Neural-network predictions

PrRh2In (space group P4/mmm) | ML-r²SCAN | energy of cohesion: 5.0 eV per atom
CoCa (space group P4/nmm) | ML-r²SCAN+rVV10 | energy of cohesion: 3.6 eV per atom
monoclinic Mg4SiN4 (space group P21/m, #11) | ML-r²SCAN | energy of cohesion: 4.5 eV per atom
orthorhombic ZrGa14Nb (space group Cmmm, #65) | ML-r²SCAN | energy of cohesion: 3.4 eV per atom
monoclinic MgIrGa (space group P21/c, #14) | ML-r²SCAN | energy of cohesion: 4.4 eV per atom
trigonal RbSb2N3 (space group P-3m1, #164) | ML-r²SCAN | energy of cohesion: 3.3 eV per atom
hexagonal Ba7Br2F12 (space group P-6, #174) | ML-r²SCAN | energy of cohesion: 5.3 eV per atom
Mo3OsIr3 (space group P63/m) | ML-r²SCAN+rVV10 | energy of cohesion: 7.2 eV per atom
monoclinic Mn2GeSe3 (space group Pm, #6) | ML-r²SCAN+rVV10 | energy of cohesion: 3.8 eV per atom
cubic TiGe7C8 (space group F-43m, #216) | ML-r²SCAN+rVV10 | energy of cohesion: 5.7 eV per atom
Fe4In3Ge (space group R3) | ML-r²SCAN | energy of cohesion: 3.5 eV per atom
orthorhombic Pt3Ge2Bi (space group Cmcm, #63) | ML-r²SCAN | energy of cohesion: 4.8 eV per atom
monoclinic KC4 (space group C2/m, #12) | ML-r²SCAN+rVV10 | energy of cohesion: 6.3 eV per atom
tetragonal Sr2Pt4Si3Al (space group P-4m2, #115) | ML-r²SCAN | energy of cohesion: 5.4 eV per atom
monoclinic Ga2Pb5 (space group C2/m, #12) | ML-r²SCAN | energy of cohesion: 2.7 eV per atom
orthorhombic Ti4FeBe3 (space group Immm, #71) | ML-r²SCAN | energy of cohesion: 4.5 eV per atom
Zr12SnTa2S2O36 (space group C2) | ML-r²SCAN | energy of cohesion: 6.9 eV per atom
La2Hf3Ti3In3C4 (space group P-3m1) | ML-r²SCAN | energy of cohesion: 5.9 eV per atom
orthorhombic Y2MgTe4 (space group Cmc21, #36) | ML-r²SCAN | energy of cohesion: 4.2 eV per atom
orthorhombic Sc4LaO (space group Imma, #74) | ML-r²SCAN | energy of cohesion: 4.8 eV per atom
monoclinic AgMgInSe3 (space group Cc, #9) | ML-r²SCAN+rVV10 | energy of cohesion: 3.4 eV per atom
tetragonal Ba4PbSb2 (space group I-42d, #122) | ML-r²SCAN | energy of cohesion: 3.4 eV per atom
Pd2AlO6 (space group P2/m) | ML-r²SCAN | energy of cohesion: 4.4 eV per atom
tetragonal La2NbO4 (space group P4/mmm, #123) | ML-r²SCAN | energy of cohesion: 6.8 eV per atom
ZrIr5In2 (space group I4/mmm) | ML-r²SCAN | energy of cohesion: 6.2 eV per atom
triclinic HfBe7ZnTeO9 (space group P-1, #2) | ML-r²SCAN+rVV10 | energy of cohesion: 6.1 eV per atom
Y2In2Cu15 (space group R-3m) | ML-r²SCAN | energy of cohesion: 3.9 eV per atom
tetragonal In4IrSn (space group P4/mmm, #123) | ML-r²SCAN | energy of cohesion: 3.5 eV per atom
triclinic MgTaV4Se9O4 (space group P1, #1) | ML-r²SCAN | energy of cohesion: 4.7 eV per atom
tetragonal HfTiMn2Ir2Al2 (space group P-4m2, #115) | ML-r²SCAN | energy of cohesion: 5.6 eV per atom
tetragonal PbCaBr4 (space group I41/a, #88) | ML-r²SCAN+rVV10 | energy of cohesion: 3.5 eV per atom
LiTi2TlSe4 (space group P-3m1) | ML-r²SCAN | energy of cohesion: 4.1 eV per atom